# Surrogate-model predictions for real and hypothetical materials (not first-principles results)

When Cu3GaS4 [P-43m] is calculated with ML-r²SCAN, the log-log slope of magnetic moment versus volume is 1.77.
When MgInVO4 [C2/m] is calculated with ML-r2SCAN+U, the log-log slope of magnetic moment versus volume is 0.17.
We ran ML-r2SCAN+U on IrCoAsO6 [P-31c] and found that its log-log slope of magnetic moment versus volume is 0.24.
When Mn7Zn14BMo2Pd21 [Cmmm] is calculated with ML-r²SCAN, the log-log slope of magnetic moment versus volume is 0.37.